Crystal; Space group; Theory; Mean electron effective mass [m_e]
Br2FY; P6_3/mmc; ML-r²SCAN+rVV10; 1.14
Al4CdLi2Te8; C2; ML-r²SCAN+rVV10; 0.45
Na2O10Te2U; C2/m; ML-r²SCAN; 15.9
Ca2Rb3Se6U; C2/m; ML-r²SCAN+rVV10; 7.1
BN5Sn3; Pnma; ML-r²SCAN; 0.223
C2Cl9Rb3; P-3m1; ML-r²SCAN+rVV10; 0.98
La4Sc8Ge5S28; P1; ML-r²SCAN; 3.2
GaO8PaSn2; I-4m2; ML-r²SCAN+U; 0.56
Ca3Fe4O30Pb3V6; C2/m; ML-r²SCAN+U; 2.9
CsLa2LiS4; Cmcm; ML-r²SCAN+rVV10; 0.70
NaTbGeO4; Pnma; ML-r²SCAN; 0.46
PdSSe; P2_12_12_1; ML-r²SCAN+rVV10; 0.55
Cd3V2O8; Pmc21; ML-r²SCAN; 3.5
As2Li3O12VZn3; P-4; ML-r²SCAN+rVV10; 2.9
F9MnRb3Zn2; P4/mmm; ML-r²SCAN+U; 0.49
Tl2SBr4Cl2; I4/mmm; ML-r²SCAN+rVV10; 0.49
GeO6RaTe; P-6c2; ML-r²SCAN; 0.44
F6Ga2Si; Pnnm; ML-r²SCAN; 0.92
AgCu2H7K2Li2; Cmcm; ML-r²SCAN; 0.50
C9H14BrNO; Cc; ML-r²SCAN+rVV10; 6.0
calcium titanate (CaTiO3); Pm-3m; ML-r²SCAN; 0.69
AcCr2KO8; P-3m1; ML-r²SCAN; 3.3
C8H8SrO8; P-1; ML-r²SCAN+rVV10; 6.7
Br50Ca10Na9Y7; Cc; ML-r²SCAN+rVV10; 6.6